crystal	symmetry	functional	remark	result
a-TiO2-MgO-La2O3 (molar ratio 58:28.4:13.6)	-	ML-r2SCAN+rVV10	a learned potential made the glass	mean bond distance 2.138 Å
Mg7Ag2In	P3m1	ML-DFT-r2SCAN	-	optical absorption per unit volume of a small spherical particle in water between 400 and 700 nm 9.8 μm²/μm³